Estimated by a model fitted to DFT

Within surrogate r²SCAN+rVV10, a film of Pt3Sn(111) on orthorhombic perovskite-structured LaGaO3(100) (remark: this method failed a lab check: a work of adhesion's change between two substrates) is found to have a work of separation of 1.21 J/m².
R-3m Bi(01-12) on P6/mmm YbSi2(11-21) was studied in surrogate r²SCAN+rVV10, where its work of separation equals 0.89 J/m².
the H-phase Ti2AlN(0001)/orthorhombic Cs2S3(110) interface was studied in surrogate r²SCAN+rVV10 (remark: this method failed a lab check: work of separation), where its work of separation equals 1.45 J/m².
Within surrogate r²SCAN+rVV10, the TiAl3-type NbGa3(101)/tetragonal CuAlS2(101) interface (remark: this method failed a lab check: work of separation) is found to have a work of separation of 1.52 J/m².